{"formula": "trigonal Cu16Ni9S20", "sg": "P321", "xc": "ML-r²SCAN+rVV10", "formation energy per atom [eV atom⁻¹]": -0.33}
{"formula": "rhombohedral GaGeSe3", "sg": "R-3", "xc": "ML-HSE06+D3", "formation energy per atom [eV atom⁻¹]": -0.42}